Machine-learning estimates, not calculations

- HfO2 (space group Pca21), As_Hf-Ni_i complex: ML-predicted HSE06 binding energy (positive if they attract) (Fermi level at the conduction band's bottom) 0.72 eV